crystal  theory  Schottky barrier Φn [eV]
Au(111)/BAs(110) (zinc blende type) interface  ML-r²SCAN+rVV10 with HSE06 band edges  1.46
CuAu(101)/Al2O3(100) (β-gallia structure) interface  ML-r²SCAN+rVV10 with HSE06 band edges  3.12
RuAl(110)/BeO(10−10) (wurtzite type) interface  ML-r²SCAN+rVV10 with HSE06 band edges  5.29
Nb(110) on C(110) (diamond structure)  ML-r²SCAN+rVV10 with HSE06 band edges  4.21
Tl(0001)/LaScO3(001) (orthorhombic perovskite type) interface  ML-r²SCAN+rVV10 with HSE06 band edges  2.41
In(101)/TeO2(101) (paratellurite type) interface  ML-r²SCAN+rVV10 with HSE06 band edges  1.38
Ir(001)/C(001) (diamond structure) interface  ML-r²SCAN+rVV10 with HSE06 band edges  4.47
Rh(111) on TeO2(101) (paratellurite structure)  ML-r²SCAN+rVV10 with HSE06 band edges  1.91
Re(0001) on SrF2(111) (fluorite structure)  ML-r²SCAN+rVV10 with HSE06 band edges  3.38
Pd(111)/HfGeO4(001) (scheelite type) interface  ML-r²SCAN+rVV10 with HSE06 band edges  2.34
Rh(001) on TeO2(100) (paratellurite structure)  ML-r²SCAN+rVV10 with HSE06 band edges  2.22
Pt3Sn(111)/NaCl(110) (rock salt type) interface  ML-r²SCAN+rVV10 with HSE06 band edges  3.39
CuAu(101)/ThO2(111) (fluorite type) interface  ML-r²SCAN+rVV10 with HSE06 band edges  2.87
Pt(001) on ZnWO4(010) (wolframite structure)  ML-r²SCAN+rVV10 with HSE06 band edges  1.19
Fe(110)/HfO2(101) (tetragonal zirconia structure) interface  ML-r²SCAN+rVV10 with HSE06 band edges  2.25
Tl(0001)/ZnAl2O4(001) (spinel type) interface  ML-r²SCAN+rVV10 with HSE06 band edges  2.06
Ni(111)/ZnWO4(010) (wolframite type) interface  ML-r²SCAN+rVV10 with HSE06 band edges  0.63
Cu(001)/Si3N4(0001) (α-silicon nitride structure) interface  ML-r²SCAN+rVV10 with HSE06 band edges  3.91
Ru(0001) on HfGeO4(112) (scheelite structure)  ML-r²SCAN+rVV10 with HSE06 band edges  2.85
CuAu(101) on CuAlO2(01−12) (delafossite structure)  ML-r²SCAN+rVV10 with HSE06 band edges  1.82
TiN(001)/Si3N4(10−10) (α-silicon nitride structure) interface  ML-r²SCAN+rVV10 with HSE06 band edges  3.55
Cu3Au(111)/Sn-ended CaSnO3(010) (orthorhombic perovskite type) interface  ML-r²SCAN+rVV10 with HSE06 band edges  1.52
CoAl(110)/SrHfO3(001) (orthorhombic perovskite type) interface  ML-r²SCAN+rVV10 with HSE06 band edges  2.00
TiN(001)/Mg-ended KMgF3(001) (cubic perovskite type) interface  ML-r²SCAN+rVV10 with HSE06 band edges  2.86
Cu3Au(111)/C(001) (diamond structure) interface  ML-r²SCAN+rVV10 with HSE06 band edges  4.45
Al(111)/SiO2(001) (α-cristobalite structure) interface  ML-r²SCAN+rVV10 with HSE06 band edges  2.81
Ni(001)/BaF2(110) (fluorite type) interface  ML-r²SCAN+rVV10 with HSE06 band edges  3.48
TiN(001)/ZrO2(111) (baddeleyite structure) interface  ML-r²SCAN+rVV10 with HSE06 band edges  0.75
Rh(001) on BaWO4(101) (scheelite structure)  ML-r²SCAN+rVV10 with HSE06 band edges  2.55
Pd(001)/Sr-ended SrSnO3(010) (orthorhombic perovskite type) interface  ML-r²SCAN+rVV10 with HSE06 band edges  1.00
NiAl(110)/Al-ended LiAlO2(101) (γ-LiAlO2 type) interface  ML-r²SCAN+rVV10 with HSE06 band edges  2.90
CuZn(110)/La2SiO5(−101) (X1 oxyorthosilicate type) interface  ML-r²SCAN+rVV10 with HSE06 band edges  2.81